Compound, Functional, Remark, Ev(film) - Ev(substrate) [eV]
Pnma K2SO4(100) on P63/mmc MoTe2(0001), ML-r2SCAN+rVV10 with HSE06 band edges, -, -1.4
CdZnTe2(100) [P-4m2] [zincblende (110)]/InSiTe3(0001) [P-31m] junction, ML-r2SCAN+rVV10 with HSE06 band edges, -, 0.2
Ga2O3(01-12) [R-3c]/AlGaAs2(100) [P-4m2] [zincblende (110)] junction, ML-r2SCAN+rVV10 with HSE06 band edges, -, -3.5
"BaSrTi2O6(110) [I4mm] [perovskite (100)]/La2SiO5(100) [P2_1/c] junction, fit 2", ML-r2SCAN+rVV10 with HSE06 band edges, -, 0.3
"F-43m NbFeSb(110) on P41212 TeO2(110), fit 3", ML-r2SCAN+rVV10 with HSE06 band edges, -, 1.8
NiO(100) [Fm-3m]/MgSiAs2(001) [I-42d] junction, ML-r2SCAN+rVV10 with HSE06 band edges, -, -1.0
PrNbO4(010) [C2/c]/BaHCl(001) [P4/nmm] junction, ML-r2SCAN+rVV10 with HSE06 band edges, 4f levels left out, -1.7
BaMg2P2(0001) [P-3m1]/Ge(111) [Fd-3m] junction, ML-r2SCAN+rVV10 with HSE06 band edges, -, -1.1
Si3N4(10-10) [P31c]/Zn3Mo2O9(001) [P2_1/m] junction, ML-r2SCAN+rVV10 with HSE06 band edges, -, 1.3
"CsH(110) [Fm-3m]/CaTiO3(100) [Pnma] junction, fit 2", ML-r2SCAN+rVV10 with HSE06 band edges, -, 1.9
K2PdCl4(100) [P4/mmm]/WSe2(0001) [P6_3/mmc] junction, ML-r2SCAN+rVV10 with HSE06 band edges, -, -0.8
Te(10-10) [P3_121]/Sr3V2O8(01-12) [R-3m] junction, ML-r2SCAN+rVV10 with HSE06 band edges, -, 2.9
I4/mcm TlInTe2(110) on I-42d CuGaSe2(110), ML-r2SCAN+rVV10 with HSE06 band edges, -, 0.3
ZnTe(110) [F-43m]/InSe(0001) [R3m] junction, ML-r2SCAN+rVV10 with HSE06 band edges, -, 0.3
HgCdTe2(100) [P-4m2] [zincblende (110)]/ThCu2P2(0001) [P-3m1] junction, ML-r2SCAN+rVV10 with HSE06 band edges, -, -0.3
CrSBr(001) [Pmmn]/PtSi(100) [Fm-3m] junction, ML-r2SCAN+rVV10 with HSE06 band edges, -, -1.1
Ga2AsP(100) [P-4m2] [zincblende (110)]/AgAlSe2(101) [I-42d] junction, ML-r2SCAN+rVV10 with HSE06 band edges, -, 0.7
SrF2(111) [Fm-3m]/AgLaOS(001) [P4/nmm] junction, ML-r2SCAN+rVV10 with HSE06 band edges, -, -5.1
F-43m CdSe(100) on R-3m CuGaO2(1-102), ML-r2SCAN+rVV10 with HSE06 band edges, -, 0.1
F-43m AlAs(110) on Fm-3m HgF2(110), ML-r2SCAN+rVV10 with HSE06 band edges, -, 2.3
MgBe2N2(10-11) [P-3m1]/GaSb(110) [F-43m] junction, ML-r2SCAN+rVV10 with HSE06 band edges, -, -0.7
TiO2(101) [P4_2/mnm]/BaBiO3(10-1) [C2/m] junction, ML-r2SCAN+rVV10 with HSE06 band edges, -, -1.3
Fm-3m NaBr(100) on I-4 Cu2ZnSnS4(100), ML-r2SCAN+rVV10 with HSE06 band edges, -, -0.4
CuBS2(110) [I-42d]/InSe(0001) [P6_3/mmc] junction, ML-r2SCAN+rVV10 with HSE06 band edges, -, -0.4